Machine-learning estimates, not calculations

| formula | functional | remark | work of separation [J/m²] |
|---|---|---|---|
| α-Th(100)/monoclinic AlNbO₄(001) | ML-predicted r²SCAN+rVV10 | this method failed a lab check: work of separation | 1.28 |
| P-421m BaTe3(100) on Fm-3m Mg2Ge(111) | ML-predicted r²SCAN+rVV10 | - | 1.04 |
| WC-type MoP(101̄0)/monoclinic TaAs₂(101̄) | ML-predicted r²SCAN+rVV10 | - | 1.22 |
| bcc Mo(100)/hexagonal Cd(101̄0) | ML-predicted r²SCAN+rVV10 | - | 2.92 |
| orthorhombic Ca₃GeO(121)/rhombohedral AgInO₂(011̄2) | ML-predicted r²SCAN+rVV10 | - | 1.82 |
| I4/mmm MoSi2(001) on Fm-3m NaI(100) | ML-predicted r²SCAN+rVV10 | this method failed a lab check: work of separation | 0.44 |
| P-6m2 WC(10-10) on P212121 As2O5(100) | ML-predicted r²SCAN+rVV10 | this method failed a lab check: work of separation | 1.64 |
| cubic V₃Ge(111)/tetragonal Ti₅Si₄(100) | ML-predicted r²SCAN+rVV10 | - | 4.61 |
| SiO₂(001) [P4₁2₁2]/monoclinic ScNbO₄(010) | ML-predicted r²SCAN+rVV10 | - | 2.7 |
| tetragonal Nb₅Te₄(100)/pyrochlore La₂Zr₂O₇(110) | ML-predicted r²SCAN+rVV10 | this method failed a lab check: work of separation | 1 |
| monoclinic NbSe₃(001)/tetragonal Ca₄As₂O(001) | ML-predicted r²SCAN+rVV10 | this method failed a lab check: work of separation | 0.74 |
| cubic Mo₃Si(110)/tetragonal Sr₂TiO₄(110) | ML-predicted r²SCAN+rVV10 | this method failed a lab check: work of separation | 1.93 |
| P4/nmm PbBrF(001) on Ibam SiSe2(110) | ML-predicted r²SCAN+rVV10 | - | 0.15 |
| tetragonal Sn(100)/rock-salt InTe(110) | ML-predicted r²SCAN+rVV10 | - | 0.72 |
| rhombohedral Ga₂O₃(011̄2)/orthorhombic AlInN₂(010) [wurtzite (10-10)] | ML-predicted r²SCAN+rVV10 | - | 1.55 |
| cubic BaF₂(110)/tetragonal AcOCl(001) | ML-predicted r²SCAN+rVV10 | - | 0.57 |
| NaCl-type NdSb(100)/β′-NbRu(101) | ML-predicted r²SCAN+rVV10 | - | 2.42 |
| rock-salt PaN(100)/face-centered cubic Ni(110) | ML-predicted r²SCAN+rVV10 | - | 4.22 |
| monoclinic Y₂Si₂O₇(110)/cubic C(100) | ML-predicted r²SCAN+rVV10 | - | 1.19 |
| cubic Nb₃Ge(111)/α-Al(111) | ML-predicted r²SCAN+rVV10 | - | 3.33 |
| CaCu5-type YCo₅(0001)/tetragonal InGaAs₂(100) [zincblende (110)] | ML-predicted r²SCAN+rVV10 | this method failed a lab check: work of separation | 2.24 |
| hexagonal Co(0001)/rock-salt InTe(110) | ML-predicted r²SCAN+rVV10 | - | 1.87 |
| monoclinic HgCdO₂(111̄)/cubic KBr(110) | ML-predicted r²SCAN+rVV10 | - | 0.66 |
| α-W(111)/cubic YB₁₂(111) | ML-predicted r²SCAN+rVV10 | - | 5.34 |